Predictions of a model fitted to DFT

- SrSn₀.₂₅Hf₀.₇₅O₃–SrTiO₃ heterointerface, coherently strained to (001)-oriented SrSn₀.₂₅Ti₀.₇₅O₃: an ML model of a dielectric-dependent hybrid+SOC (remark: this method failed a lab check) band offset CBM(second layer) − CBM(first layer) -2.5 eV
- YNi4As2 (space group P42/mnm), Ni migration by the vacancy mechanism, path: the easiest: ML-r²SCAN on a learned potential's paths diffusion barrier 1.1 eV
- amorphous Hf67Cu33 oxide: ML-r²SCAN+rVV10 (remark: a learned potential made the glass) formation energy E_f -3.1 eV/atom
- bilayer CaPTe₃: ML-r²SCAN+rVV10 (remark: this method failed a lab check) work of separation 0.25 J/m²
- Ta2Ni9Ga (space group P4/mmm), (211) surface: ML-r²SCAN surface formation energy 2.4 J/m²
- triclinic CaPtSiO₅ (space group P-1), V_O× defect, O-rich growth conditions: ML-r²SCAN defect formation energy 2.4 eV
- orthorhombic Sc₂ZrC₂ (scandium zirconium carbide) (space group Immm): ML-r²SCAN r2SCAN plasma frequency 3.3 eV
- Au3Ta on amorphous Al2O3: ML-r²SCAN (remark: a learned potential made the glass; this method failed a lab check) effective work function (EWF) 4.6 eV
- rhombohedral Ge₃As₂S₆ (space group R-3m): ML-r²SCAN+rVV10 effective mass of holes 0.27 mₑ
- K2GeO3 (space group Cc), (31-1) surface: ML-r²SCAN surface formation energy 0.5 J/m²
- monoclinic Na₂GaAlTe₄ (sodium gallium aluminum telluride) (space group P2₁/c): ML-r²SCAN and r²SCAN+rVV10 static relative permittivity 11
- Zr(0001) on TiSi(110) (FeB structure): ML-r²SCAN+rVV10 (remark: this method failed a lab check) work of separation 3.4 J/m²
- melt-quenched amorphous Ga₀.₉₄Na₀.₀₆Ox: ML-r²SCAN+rVV10 (remark: a learned potential made the glass) E-modulus 110 GPa
- AgGa2PSe2 (space group C2/c): ML-r²SCAN+rVV10 (remark: without LO-TO splitting) highest phonon wavenumber at q = 0 (without LO–TO splitting) 376 cm-1
- tetragonal Nb₈V₁₉Sn₂Rh₇ intermetallic (space group I4/mmm): ML-r²SCAN intraband plasma frequency 2.4 eV
- cubic tin (Sn) (space group Fd-3m), dilute Zr impurity: ML-r²SCAN solution energy relative to the elemental solute 1.7 eV